Calculated results with some random noise added

compound, symmetry, case, functional, remark, result
cubic Sc₂O₃, "Ia-3, No. 206", silicon-vacancy pair (Si(Sc)–v(O)), approximate HSE06, -, binding energy for Si(Sc)• + v(O)• -> (Si(Sc)-v(O))•• (positive if bound) 1.11 eV
4H-SiC, -, aluminum-boron pair (Al(Si)–B(C)), approximate HSE06, -, binding energy for Al(Si)′ + B(C)′ -> (Al(Si)-B(C))′′ (positive if bound) -1.12 eV
β-Ga2O3, C2/m, Li on Ga's site next to S on O's site, approximate HSE06, Li_Ga–S_O(+6) may not be converged; S_O(+4) may not be converged; the host may rearrange around S_O(+4), binding energy for Li(Ga)• + S(O)•••• + h⁺ -> (Li(Ga)-S(O))•••••• (positive if bound) 5.91 eV
Si, -, tin-vacancy pair (Sn(Si)–v(Si)), approximate HSE06, -, binding energy for Fermi level at the valence band maximum (positive if bound) 1.19 eV
monoclinic HfO₂, "P2₁/c, No. 14", carbon-tantalum pair (C(O)–Ta(Hf)), approximate HSE06, -, binding energy for C(O)′′ + Ta(Hf)× -> (C(O)-Ta(Hf))′′ (positive if bound) 0.7 eV
GaAs, -, beryllium-gallium pair (Be(Ga)–Ga(As)), approximate HSE06, -, binding energy for Be(Ga)′ + Ga(As)• + h⁺ -> (Be(Ga)-Ga(As))• (positive if bound) 0.7 eV
Si2N2O, Cmc21, O on N's site next to a vacancy of Si, approximate HSE06, O_N–v_Si can rearrange into a lower defect; a lower state of v_Si(+1) may be missing; v_Si can rearrange into a lower defect, binding energy for Fermi level at the valence band maximum (positive if bound) 0.82 eV
Ge, -, sulfur-oxygen pair (S(Ge)–Oᵢ), approximate HSE06, -, binding energy for S(Ge)• + Oᵢ× -> (S(Ge)-Oᵢ)• (positive if bound) 0.38 eV
ordered Hf₀.₅Zr₀.₅O₂, "Pc, No. 7", "gallium-tungsten pair (Ga(Hf)–W(Hf)), an ordered alloy", approximate HSE06, a level of Ga_Hf–W_Hf may be missing, binding energy for Ga(Hf)′ + W(Hf)•• -> (Ga(Hf)-W(Hf))• (positive if bound) 0.96 eV
monoclinic ZrO2, P21/c, Mg on Zr's site next to Ti on Zr's site, approximate HSE06, -, binding energy for Mg(Zr)× + Ti(Zr)× -> (Mg(Zr)-Ti(Zr))× (positive if bound) 0.04 eV
GaN, -, carbon-fluorine pair (C(Ga)–F(N)), approximate HSE06, -, binding energy for C(Ga)• + F(N)• -> (C(Ga)-F(N))•• (positive if bound) 2.03 eV
α-quartz SiO2, P3221, B on Si's site next to N on O's site, approximate HSE06, B_Si–N_O(+2) has rearranged away from the named sites; the host may rearrange around B_Si–N_O(+2), binding energy for B(Si)• + N(O)• -> (B(Si)-N(O))•• (positive if bound) 2.81 eV
hexagonal La₂O₃, -, hydrogen-oxygen pair (Hᵢ–Oᵢ), approximate HSE06, the host may rearrange around H_i–O_i(-3); H_i–O_i(-3) may not be converged, binding energy for Fermi level at the conduction band minimum (positive if bound) 0.36 eV